Machine-learning estimates, not calculations

[surrogate HSE06] h-BN [P63/mmc], Y on B's site next to a vacancy of N: binding energy (positive if they attract) (Y_B(0) + v_N(-1) → Y_B–v_N(-1)) = 4.15 eV
[surrogate HSE06] cubic Y2O3, zinc–vacancy defect pair (ZnY–VO) (remark: shallow levels aren't counted): transition level above valence band (0/-1) = 4.32 eV
[surrogate r2SCAN] ordered In0.5Ga0.5As [P-4m2], Be_i migration, ordered zinc-blende, net charge 0: migration barrier = 0.87 eV
[estimated HSE06] Si2N2O [Cmc21], Ti on Si's site next to interstitial Li (remark: shallow levels aren't counted): transition level above valence band (-1/-2) = 6.28 eV
[surrogate HSE06] monoclinic HfO2 [P21/c], Al on Hf's site next to interstitial Cu (remark: shallow levels aren't counted): transition level above valence band (+2/+1) = 0.81 eV
[ML-estimated HSE06] GaAs, lithium–lithium defect pair (Li_i–Li_i): binding energy (positive if they attract) (Li_i(+1) + Li_i(+1) → Li_i–Li_i(+2)) = -0.3 eV
[ML-estimated r2SCAN] BAs [F-43m], vacancy-assisted diffusion of substitutional hafnium on boron sites, zinc-blende, net charge 0: migration barrier = 3.87 eV
[ML-predicted HSE06] alpha-quartz SiO2 [P3_221], calcium–gallium defect pair (CaSi–GaO): binding energy (positive if they attract) (Ca_Si(0) + Ga_O(+1) → Ca_Si–Ga_O(+1)) = 6.82 eV
[ML-predicted HSE06] Ge, iron–gallium defect pair (FeGe–GaGe) (remark: shallow levels aren't counted): transition level above valence band (0/-1) = 0.06 eV
[surrogate HSE06] AlN, molybdenum–beryllium defect pair (Mo_Al–Be_i) (remark: shallow levels aren't counted): transition level above valence band (+2/+1) = 3.1 eV
[estimated HSE06] C [Fd-3m], nitrogen on a lattice site paired with vanadium on a lattice site (remark: shallow levels aren't counted): transition level above valence band (0/-1) = 4.57 eV
[ML-predicted HSE06] GaN, magnesium–tantalum defect pair (MgGa–TaGa) (remark: shallow levels aren't counted): transition level above valence band (+1/0) = 2.95 eV
[ML-estimated r2SCAN] SiC [F-43m], vacancy-assisted diffusion of substitutional sodium on carbon sites, 3C, singly positive: migration barrier = 5.4 eV
[estimated HSE06] alpha-Al2O3, hafnium–molybdenum defect pair (HfAl–MoAl) (remark: shallow levels aren't counted): transition level above valence band (-1/-2) = 7.27 eV
[ML-predicted HSE06] α-quartz GeO2, cobalt–hydrogen defect pair (Co_i–H_i): binding energy (positive if they attract) (Co_i(+2) + H_i(+1) → Co_i–H_i(+3)) = -1.21 eV
[ML-estimated r2SCAN] ZnO, vacancy-assisted diffusion of substitutional germanium on zinc sites, doubly negative: migration barrier = 1.37 eV
[estimated r2SCAN] ZrO2 [P2_1/c], vacancy-assisted diffusion of substitutional silicon on oxygen sites, monoclinic, net charge 0: migration barrier = 2.59 eV
[estimated HSE06] hafnon (HfSiO4), selenium–zirconium defect pair (SeO–ZrSi): binding energy (positive if they attract) (Se_O(0) + Zr_Si(0) → Se_O–Zr_Si(0)) = 0.26 eV
[estimated HSE06] rhombohedral LaAlO3, tin–iron defect pair (Sn_La–Fe_i): binding energy (positive if they attract) (Sn_La(-1) + Fe_i(+1) → Sn_La–Fe_i(0)) = 0.98 eV
[estimated HSE06] β-Ga2O3, silver–lithium defect pair (AgGa–LiGa) (remark: shallow levels aren't counted): transition level above valence band (-2/-3) = 2.36 eV
[estimated HSE06] anatase TiO2, gallium–cobalt defect pair (Ga_Ti–Co_i): binding energy (positive if they attract) (Ga_Ti(-1) + Co_i(+1) → Ga_Ti–Co_i(0)) = 0.25 eV
[ML-predicted HSE06] β-Si3N4 [P63/m], Be on Si's site next to interstitial K: binding energy (positive if they attract) (between neutral defects) = 6.24 eV
[ML-r2SCAN] HfZrO4 [Pc], B migration by the interstitial mechanism, ordered ferroelectric, charge +1: migration barrier = 1.35 eV
[ML-HSE06] MgO, phosphorus–manganese defect pair (P_Mg–Mn_i) (remark: shallow levels aren't counted): transition level below conduction band (+2/+1) = 2.49 eV
[ML-estimated HSE06] tetragonal SnO, beryllium–chlorine defect pair (Be_Sn–Cl_i) (remark: shallow levels aren't counted): transition level above valence band (0/-1) = 0.4 eV
[ML-HSE06] bixbyite In2O3 [Ia-3], Hf on In's site next to I on O's site: binding energy (positive if they attract) (Hf_In(+1) + I_O(+1) → Hf_In–I_O(+2)) = -0.46 eV
[ML-estimated HSE06] molybdenite (MoS2) [P6_3/mmc], bromine–titanium defect pair (BrS–TiMo): binding energy (positive if they attract) (between neutral defects) = 1.99 eV
[ML-predicted HSE06] bixbyite Sc2O3, potassium–manganese defect pair (K_i–Mn_i) (remark: shallow levels aren't counted): transition level above valence band (+4/+3) = 1.62 eV
[ML-estimated HSE06] zircon-type ZrSiO4, gallium–titanium defect pair (GaZr–TiZr): binding energy (positive if they attract) (Ga_Zr(+1) + Ti_Zr(0) → Ga_Zr–Ti_Zr(+1)) = 0.16 eV